Machine-learning estimates, not calculations

compound; symmetry; system; theory; result
zinc-blende AlAs; -; Cl interstitial next to Fe at a site normally held by Al; ML-estimated HSE06; binding energy (positive if they attract) (Fe_Al(-1) + Cl_i(+1) → Fe_Al–Cl_i(0)) 1 eV
ZnTe; F-43m; nearest-neighbor pair of Ge on the Zn site and B replacing a Zn atom; ML-HSE06; binding energy (positive if they attract) (Fermi level at the valence band's top) -0.4 eV
bixbyite In2O3; Ia-3; substitutional Li on the In site in the first coordination shell of the S_O substitutional defect; estimated HSE06; complex binding energy for total charge +2 4.22 eV
h-BN; P63/mmc; As at a N site paired with N at a B site; surrogate HSE06; binding energy of the neutral pair 2.45 eV
4H-SiC; -; single Sb atom replacing Si paired with Mg occupying one Si site at nearest-neighbour distance; ML-predicted HSE06; binding energy (positive if they attract) (between neutral defects) 2.93 eV
monoclinic HfO2; -; B_Hf-H_i pair; ML-HSE06; binding energy (positive if they attract) (B_Hf(+1) + H_i(+1) → B_Hf–H_i(+2)) 0.85 eV
cubic CeO2; -; Ce vacancy beside P at a Ce site; estimated HSE06; binding energy of the pair in charge state -1 1.12 eV
hexagonal La2O3; P-3m1; N_O substitutional defect directly beside one Sn atom in place of a host La atom; ML-estimated HSE06; binding energy in the neutral charge state 2.76 eV
α-SnO; P4/nmm; Ge on Sn's site next to interstitial Cl; estimated HSE06; binding energy for all-neutral constituents 0.28 eV
diamond-cubic Ge; Fd-3m; first-neighbour pair formed by a single C interstitial and the F_i defect; estimated HSE06; binding energy for E_F pinned at mid-gap 1.06 eV
α-quartz SiO2; P3221; one Fe atom in place of a host Si atom with Lu at a site normally held by Si as its nearest neighbour; surrogate HSE06; neutral binding energy 0.98 eV
α-Al2O3; -; Ga_Al-P_Al pair; ML-estimated HSE06; binding energy of the pair in charge state -2 0.2 eV
zinc-blende GaP; -; substitutional S on the P site in the first coordination shell of Re on the Ga sublattice; ML-estimated HSE06; equilibrium binding energy at the valence band's top -0.7 eV
diamond; -; extra Li atom between lattice sites in the first coordination shell of an empty C lattice site; surrogate HSE06; reaction energy gain for v_C(-1) + Li_i(+1) → v_C–Li_i(0) 4.79 eV
HfZrO4; Pc; nearest-neighbor pair of Y replacing a Zr atom and Ca in place of one Zr atom, an ordered alloy; ML-HSE06; binding energy of the pair in charge state 0 0.6 eV
monoclinic ZrO2; -; Ba_Zr-H_i pair; ML-HSE06; fixed-charge binding energy (q = +1) 0.43 eV
beta-Ga2O3; -; nearest-neighbor pair of substitutional W on the Ga sublattice and substitutional Mo on the Ga sublattice; surrogate HSE06; binding energy (positive if they attract) (Mo_Ga(+2) + W_Ga(+2) → Mo_Ga–W_Ga(+4)) -1.2 eV
diamond cubic Si; Fd-3m; nearest-neighbor pair of F replacing a Si atom and an As atom occupying a Si site; surrogate HSE06; defect-pair binding energy for As_Si(+1) + F_Si(-1) → As_Si–F_Si(0) 1.67 eV
InGaZnO4; P2/m; nearest-neighbor pair of an O interstitial and a Mg_Zn substitution, an ordered alloy; estimated HSE06; binding energy (positive if they attract) (Mg_Zn(0) + O_i(+1) → Mg_Zn–O_i(+1)) 0.11 eV
hexagonal GaN; -; substitutional Sr on the Ga sublattice next to interstitial F; ML-HSE06; binding energy at E_F = mid-gap 0.31 eV
anatase TiO2; I41/amd; Mo on Ti's site next to interstitial Ni; surrogate HSE06; binding energy (positive if they attract) (between neutral defects) 0.19 eV
hafnon, HfSiO4; -; complex of B at a Si site and a Be_Hf substitution; ML-HSE06; binding energy for all-neutral constituents 1.51 eV
In0.5Ga0.5As, with In and Ga in alternate (001) planes (the real alloy is mostly random); -; first-neighbour pair formed by Be on the Ga sublattice and the Fe_In substitutional defect; ML-predicted HSE06; binding energy (positive if they attract) (Be_Ga(-1) + Fe_In(0) + h⁺ → Be_Ga–Fe_In(0)) 0.13 eV
zinc-blende GaAs; F-43m; Sn on Ga's site next to interstitial vanadium (V, which isn't a vacancy); surrogate HSE; E_bind (E_F at the CBM, positive if bound) 0.23 eV
orthorhombic Si2N2O; -; first-neighbour pair formed by Na occupying one Si site and the Hf_Si substitutional defect; ML-estimated HSE06; Fermi-level-dependent binding energy at the conduction band's bottom -0.98 eV
wurtzite AlN; -; As_N-Na_i complex; ML-predicted HSE06; fixed-charge binding energy (q = -1) 0.79 eV
bulk 2H-MoS2; -; nearest-neighbor pair of a Li atom at an interstitial site and a Si atom occupying a Mo site; ML-HSE06; binding energy (positive if they attract) (Si_Mo(-2) + Li_i(+1) → Si_Mo–Li_i(-1)) 1.17 eV
wurtzite BeO; -; Se_O-Zr_Be pair; ML-estimated HSE06; binding energy (positive if they attract) (Se_O(0) + Zr_Be(+2) → Se_O–Zr_Be(+2)) 0.54 eV
tungstenite (WS2); P63/mmc; 1NN complex of a single Be interstitial with the Fe_W substitutional defect; ML-HSE06; energy gain upon Fe_W(-2) + Be_i(+1) → Fe_W–Be_i(-1) 1.29 eV
rhombohedral LaAlO3; R-3c; first-neighbour pair formed by the H_i defect and B at a site normally held by Al; ML-predicted HSE06; binding energy of the pair in charge state +3 0.26 eV
sphalerite ZnSe; -; C on Se's site next to Ti on Zn's site; ML-HSE06; E_B (neutral) 2.94 eV
tetragonal rutile SnO2; -; 1NN complex of one Si atom in place of a host Sn atom with substitutional Ga on the Sn site; ML-estimated HSE06; charge-neutral pair binding energy 0.59 eV